Surrogate-model predictions

tetragonal Cr₅B₃(101)/cubic Ir₂P(110) stack by ML-predicted r2SCAN+rVV10 -> ideal work of separation 4.56 J/m²